ML estimates for known or invented materials (not first-principles results)

Br on O's site in PdSe2O5 (space group C2/c) was studied in ML-HSE (remark: further charges may be stable), where its (+/0) charge transition level above the VBM equals 1.9 eV.
Fluorine on the oxygen site in Bi4O7 (space group P-1, #2) was studied in ML-r²SCAN with HSE06 band edges (remark: further charges may be stable), where its (+/0) charge transition level above the VBM equals 1.8 eV.
Within ML-r²SCAN with HSE06 band edges, aluminum on the magnesium site in Sn2BeMgP4 (space group I-4, #82) (remark: further charges may be stable) is found to have a (+/0) charge transition level above the VBM of 1.9 eV.
Indium on the magnesium site in MgAg2GeO4 (space group I-4, #82) was studied in ML-HSE (remark: further charges may be stable), where its (+/0) charge transition level above the VBM equals 1.9 eV.
Within ML-DD-RSH-CAM, S vacancy in In4Sn3S12 (space group P1) (remark: further charges may be stable) is found to have a (+/0) charge transition level above the VBM of 1.5 eV.
Silicon on the gallium site in lanthanum gallate (space group Pnma, #62) was studied in ML-DD-RSH-CAM (remark: further charges may be stable), where its (+/0) charge transition level above the VBM equals 6.5 eV.
Zr on La's site in La4Si2O7Se3 (space group I41/amd) was studied in ML-r²SCAN with HSE06 band edges (remark: further charges may be stable), where its (+/0) charge transition level above the VBM equals 2.2 eV.
A nitrogen-site vacancy in Pt7MnN16 (space group R-3, #148) was studied in ML-DD-RSH-CAM (remark: further charges may be stable), where its (+/0) charge transition level above the VBM equals 0.5 eV.
Within ML-HSE, chlorine on the oxygen site in calcium metagermanate (space group Pnma, #62) (remark: further charges may be stable) is found to have a (+/0) charge transition level above the VBM of 3.9 eV.
Within ML-r²SCAN with HSE06 band edges, iridium on the vanadium site in VLaTe4 (space group I41/amd, #141) (remark: further charges may be stable) is found to have a (+/0) charge transition level above the VBM of 0.3 eV.
Chlorine on the sulfur site in Pb3SnS8 (space group P-3m1, #164) was studied in ML-r²SCAN+rVV10 with HSE06 band edges (remark: further charges may be stable), where its (+/0) charge transition level above the VBM equals 1.2 eV.
Within ML-HSE, a native strontium interstitial in Hf3Sr4O10 (space group I4/mmm, #139) (remark: further charges may be stable) is found to have a (+/0) charge transition level above the VBM of 5.2 eV.